ML estimates for real and hypothetical materials.

ML-r²SCAN+rVV10 run on trigonal HfTe2 (0001) on a monoclinic Cu2SnS3 (010) substrate (remark: this method failed a lab check) finished: work of separation W_sep = 0.24 J m⁻²
ML-r²SCAN+rVV10 run on aluminum scandium oxide glass (Sc/(Al+Sc) = 0.27) (remark: a learned potential made the glass) finished: energy of formation = -3.39 eV per atom
ML-r²SCAN+rVV10 run on face-centered cubic Pt (110) on a tetragonal TiAl3 (001) substrate (remark: this method failed a lab check) finished: work of separation W_sep = 5.82 J m⁻²
ML-r²SCAN+rVV10 run on SrBr2·2H2O (No. 12) finished: formation energy = -1.56 eV per atom
ML-r²SCAN+rVV10 run on bilayer Ti2SbTe2 (remark: this method failed a lab check) finished: ideal work of separation = 0.382 J m⁻²
ML-r²SCAN+rVV10 run on B-Si-O-N glass (cation ratio B:Si = 58:42, N/(N+O) = 0.11) (remark: a learned potential made the glass) finished: energy of formation = -2.49 eV per atom
ML-r²SCAN+rVV10 run on PbVO3Cl (No. 62) finished: bulk modulus B = 54 GPa
ML-r²SCAN+rVV10 run on ML GeSe/Bi (0001) finished: work of separation without relaxation = 0.40 J m⁻²
ML-DFT-r2SCAN run on ScGe6 (No. 71) finished: predicted bandgap = 0.00 eV
ML-DD-RSH-CAM run on ZnTe (P63mc), Li on Zn's site (remark: further charges may be stable) finished: charge-state transition level (0/-1) referenced to the VBM = 0.06 eV
ML-DFT-r2SCAN run on LaCu3O6 (No. 11) finished: effective mass (holes) = 5.3 mₑ
ML-DFT-HSE06 run on TlScO3 (No. 148) finished: predicted bandgap = 2.90 eV
ML-r²SCAN+rVV10 with HSE06 band edges run on V (110)/zabuyelite-structured Li2CO3 (001) finished: n-type Schottky barrier height = 2.58 eV
ML-DFT-r2SCAN run on Cd3SnO6 (No. 129) finished: shear elastic modulus = 32.3 GPa
ML-DFT-r2SCAN run on Pd3Hf gate electrode on a-SiO2 (remark: a learned potential made the glass; this method failed a lab check) finished: eWF = 4.26 eV
ML-DFT-r2SCAN run on indium gallium zinc oxide (110) (No. 63) finished: ionization potential = 6.50 eV